Estimates, from a fitted model

Each compound, then its ML-estimated atomic volume Ω [Å³ per atom]
Cs$_{1.7}$Rb$_{0.3}$NaGdBr$_6$: 37.0
DyMn2SiC: 13.94
Li$_4$Cu$_{0.92}$Ni$_{0.08}$WO$_6$: 9.05
RbYW$_2$O$_6$: 12.99
Ba$_8$In$_4$Ag$_3$N$_5$: 26.6
NiH$_4$C$_6$SN$_2$O$_2$: 11.69
BaIn$_4$: 29.4
Rb2GePb: 38.7
TlCd$_3$Te$_3$: 32.3
Al$_4$AsH$_9$ClNO$_3$: 12.89
Li$_6$NiO$_4$: 8.84
Pd$_3$AlF$_9$(H$_2$O): 11.72
SrCu$_2$P$_2$O$_8$: 12.49
CaLa6Mg2Ge2O16: 13.21
Na2H9BrO8: 10.32
Tm$_2$SrAl$_2$O$_7$: 11.04